These calculated values have been blurred a little, so none is exact

* monoclinic HfO2, Ba_Hf-Mg_Hf pair: approximate HSE06 pair binding energy (Ba_Hf(-2) + Mg_Hf(-2) → Ba_Hf–Mg_Hf(-4)) -0.25 eV